Predictions of a model fitted to DFT

At the ML-r2SCAN with HSE06 band edges level, interstitial Tm in TmCuS2 (Pnma) (in the growth that favours it most) (remark: further charges may be stable) shows a defect formation energy at mid-gap of 3.63 eV.